Surrogate-model predictions

With ML-r2SCAN+rVV10, we obtain for P63/mcm Nb5N6(10-10) on P4/nmm TmOI(001) (remark: this method failed a lab check: work of separation) an interface separation energy of 0.91 J/m^2.
With ML-r2SCAN+rVV10, we obtain for Ca3WO6(010) [P21/c] with a NdCd(110) [Pm-3m] overlayer (remark: this method failed a lab check: work of separation) an interface separation energy of 1.83 J/m^2.
Calculations on Sm(0001) [P63/mmc] with a Ta3B2(110) [P4/mbm] overlayer with ML-r2SCAN+rVV10 yield an interface separation energy of 3.58 J/m^2.
With ML-r2SCAN+rVV10, we obtain for RuIn3(001) [P42/mnm] with a Na(110) [Im-3m] overlayer (remark: this method failed a lab check: work of separation) an interface separation energy of 1.21 J/m^2.
With ML-r2SCAN+rVV10, we obtain for Pnma IrGe(001) on Pbcn Rh2O3(010) (remark: this method failed a lab check: work of separation) an interface separation energy of 2.54 J/m^2.
With ML-r2SCAN+rVV10, we obtain for CuRhO2(10-14) [R-3m] with a CuInSe2(110) [I-42d] overlayer an interface separation energy of 0.94 J/m^2.
Calculations on YPt2(111) [Fd-3m] with an Al(100) [Fm-3m] overlayer with ML-r2SCAN+rVV10 yield an interface separation energy of 3.58 J/m^2.
Calculations on NdAlO3(10-14) [R-3c] with a ZrO2(100) [P42/nmc] overlayer with ML-r2SCAN+rVV10 yield an interface separation energy of 2.14 J/m^2.
Calculations on TiRe(100) [Pm-3m] with a Sm(0001) [P63/mmc] overlayer with ML-r2SCAN+rVV10 yield an interface separation energy of 4.06 J/m^2.
With ML-r2SCAN+rVV10, we obtain for LiF(100) [Fm-3m] with a ThTe(110) [Pm-3m] overlayer (remark: this method failed a lab check: work of separation) an interface separation energy of 0.58 J/m^2.
Calculations on Pnma CsPbBr3(010) on P4/nmm PrOCl(001) with ML-r2SCAN+rVV10 yield an interface separation energy of 0.38 J/m^2.
With ML-r2SCAN+rVV10, we obtain for Os(0001) on ZrO2(001) (tetragonal zirconia structure) (remark: this method failed a lab check: a work of adhesion's change between two substrates) a work of interfacial separation per unit area of 1.59 J/m^2.